Predictions of a model fitted to DFT for materials that may not exist:

With ML-r²SCAN, we obtain for Er$_2$Si$_2$O$_7$ [Pnma] (remark: without LO-TO splitting) a top optical phonon of 1088 cm-1.

With ML-r2SCAN+rVV10, we obtain for amorphous 36.4Al$_2$O$_3$·48.5SiO$_2$·15.2P$_2$O$_5$ (remark: a learned potential made the glass) a density of 2.52 g/cm³.

With ML-r2SCAN+rVV10, we obtain for Sr$_4$(O$_2$)F$_6$(021) surface [Cmmm] an ionization energy of 4.76 eV.

With ML-r²SCAN, we obtain for a neutral Se vacancy in Bi3ScSe6 [P21/m] (Se-rich) a defect formation energy of 1.41 eV.